Surrogate-model predictions

Formula; Space group; System; Functional; Result
alpha-quartz SiO2; -; complex of a scandium-on-silicon substitution and a zinc-on-silicon substitution; ML-estimated HSE06; complex binding energy (> 0 is attractive) for (Sc_{Si}–Zn_{Si})^2- from Sc_{Si}^- + Zn_{Si}^- -0.17 eV
hexagonal La2O3; P-3m1; complex of a nitrogen-on-oxygen substitution and manganese at an interstitial site; ML-HSE06; complex binding energy (> 0 is attractive) for (N_{O}–Mn_{i})^2+ from N_{O}^0 + Mn_{i}^2+ 1.3 eV
monoclinic HfO2; -; complex of a silicon-on-hafnium substitution and lithium at an interstitial site; surrogate HSE06; complex binding energy (> 0 is attractive) for Fermi level at the host's own trapped hole's level 0.3 eV
cubic Sc2O3; Ia-3; F on O's site next to Se on O's site; surrogate HSE06; complex binding energy (> 0 is attractive) for Fermi level at the conduction band minimum 0.7 eV
4H-SiC; P6_3mc; complex of a tellurium-on-silicon substitution and a tungsten-on-silicon substitution; surrogate HSE06; complex binding energy (> 0 is attractive) for neutral pair from neutral constituents 0.66 eV
α-Al2O3; R-3c; Fe on Al's site next to N on O's site; ML-HSE06; complex binding energy (> 0 is attractive) for Fermi level at the conduction band minimum -1.04 eV
sphalerite (ZnS); -; complex of an arsenic-on-zinc substitution and a vacancy on the zinc sublattice; estimated HSE06; complex binding energy (> 0 is attractive) for (As_{Zn}–V_{Zn})^- from As_{Zn}^+ + V_{Zn}^2- 1.04 eV
ZrHfO4; Pc; complex of a lanthanum-on-hafnium substitution and a zinc-on-zirconium substitution, compositionally ordered alloy; estimated HSE06; complex binding energy (> 0 is attractive) for neutral pair from neutral constituents 1.2 eV
zinc-blende SiGe; -; complex of a nitrogen-on-silicon substitution and nickel at an interstitial site, compositionally ordered alloy; ML-estimated HSE06; complex binding energy (> 0 is attractive) for (N_{Si}–Ni_{i})^+ from N_{Si}^+ + Ni_{i}^0 0.39 eV
β-Ga2O3; -; complex of a lutetium-on-gallium substitution and hydrogen at an interstitial site; ML-estimated HSE06; complex binding energy (> 0 is attractive) for (Lu_{Ga}–H_{i})^+ from Lu_{Ga}^0 + H_{i}^+ 0.1 eV
diamond-cubic Ge; Fd-3m; complex of a substitutional beryllium impurity and a substitutional nitrogen impurity; surrogate HSE06; complex binding energy (> 0 is attractive) for neutral pair from neutral constituents 1.34 eV
rutile GeO2; P42/mnm; S on O's site next to interstitial Cu; ML-HSE06; complex binding energy (> 0 is attractive) for (S_{O}–Cu_{i})^2+ from S_{O}^0 + Cu_{i}^2+ 0.42 eV
cuprite (Cu2O); -; complex of an arsenic-on-copper substitution and a magnesium-on-copper substitution; ML-HSE06; complex binding energy (> 0 is attractive) for neutral pair from neutral constituents 0.04 eV
CuAu-I ordered GaInAs2; P-4m2; complex of a fluorine-on-arsenic substitution and chromium at an interstitial site, compositionally ordered alloy; surrogate HSE06; complex binding energy (> 0 is attractive) for neutral pair from neutral constituents 0.82 eV
baddeleyite (ZrO2); -; complex of chromium at an interstitial site and nickel at an interstitial site; ML-predicted HSE06; complex binding energy (> 0 is attractive) for neutral pair from neutral constituents 0.52 eV
diamond cubic Si; Fd-3m; complex of a vacancy and vanadium at an interstitial site; ML-HSE06; complex binding energy (> 0 is attractive) for neutral pair from neutral constituents 3.05 eV
BN; F-43m; complex of an arsenic-on-boron substitution and an oxygen-on-nitrogen substitution; ML-estimated HSE06; complex binding energy (> 0 is attractive) for neutral pair from neutral constituents 2.5 eV
C; Fd-3m; complex of a substitutional tin impurity and a substitutional vanadium impurity; ML-HSE06; complex binding energy (> 0 is attractive) for neutral pair from neutral constituents -0.23 eV
zinc-blende InP; -; complex of a gallium-on-indium substitution and hydrogen at an interstitial site; ML-predicted HSE06; complex binding energy (> 0 is attractive) for Fermi level at the conduction band minimum 0.22 eV
ZnGaInO4; P2/m; complex of beryllium at an interstitial site and lithium at an interstitial site, compositionally ordered alloy; surrogate HSE06; complex binding energy (> 0 is attractive) for neutral pair from neutral constituents -0.5 eV
wurtzite GaN; P6_3mc; complex of an indium-on-gallium substitution and a silicon-on-nitrogen substitution; ML-predicted HSE06; complex binding energy (> 0 is attractive) for (In_{Ga}–Si_{N})^- from In_{Ga}^0 + Si_{N}^- -0.04 eV
tetragonal TiSrO3; -; complex of an arsenic-on-strontium substitution and chromium at an interstitial site; surrogate HSE06; complex binding energy (> 0 is attractive) for (As_{Sr}–Cr_{i})^- from As_{Sr}^- + Cr_{i}^0 1.34 eV
wurtzite ZnO; P6_3mc; complex of a silver-on-zinc substitution and a vacancy on the oxygen sublattice; ML-predicted HSE06; complex binding energy (> 0 is attractive) for neutral pair from neutral constituents 1.59 eV
cubic GaAs; -; complex of a phosphorus-on-arsenic substitution and a selenium-on-arsenic substitution; ML-estimated HSE06; complex binding energy (> 0 is attractive) for Fermi level at the valence band maximum -0.01 eV